Approximate values from a learned model for possibly hypothetical materials (not simulated directly):

We ran ML-r2SCAN meta-GGA on K2MnCr2S6 (space group C2/m) and found that its bulk modulus is 49.0 GPa.
We ran ML-r²SCAN+rVV10 with HSE06 band edges on R-3m PdCoO2(01-15) on P21/c NdS2(010), fit 3 (remark: this method failed a lab check; 4f levels left out) and found that its electron barrier is 0.10 eV.
When amorphous Al₂O₃–SiO₂–TiO₂–B₂O₃ (21.2 mol% Al₂O₃, 41.1 mol% SiO₂, 26.5 mol% TiO₂, 11.3 mol% B₂O₃) is calculated with ML-r²SCAN with HSE06's shift (remark: a learned potential made the glass; this method failed a lab check), the estimated Tauc gap is 4.53 eV.
When Co₃ZnTi₁₉HfN₁₃ (space group I4mm) is calculated with ML-HSE06 hybrid DFT, the estimated band gap is 0.00 eV.
We ran ML-r2SCAN meta-GGA on CuSbS (space group P213) and found that its plasma frequency is 2.34 eV.
When Ga₅NaS₈ (space group P4̄2m) is calculated with ML-r2SCAN meta-GGA, the electron effective mass is 0.30 electron masses.
We ran ML-r²SCAN+rVV10 with HSE06 band edges on an indium atom occupying a cadmium lattice site in ordered Mg₀.₂₅Cd₀.₇₅Se (space group P4̄3m) (remark: further charges may be stable) and found that its transition level above valence band (+1/0) is 2.03 eV.
When HfScCAs(112̄2) surface (space group P6₃mc) is calculated with ML-r²SCAN+rVV10, the surface energy is 1.88 J/m².
We ran ML-HSE06+SOC on Si0.125Ge0.875/In0.4375Ga0.5625As0.3125P0.6875 on GaAs(001) (remark: this method failed a lab check) and found that its electron barrier from the first layer into the second is 0.04 eV.
When Bi₂ScS₂F₅ (space group P4/nmm) is calculated with ML-r2SCAN meta-GGA, the electron effective mass is 0.35 electron masses.
We ran ML-r²SCAN+U on YGdCrO₆(111̄) surface (space group P1) and found that its surface energy is 0.77 J/m².
When HfMnCaO₄ (space group Pmc2₁) is calculated with ML-B3LYP (remark: without LO-TO splitting), the highest zone-center phonon is 715 cm⁻¹.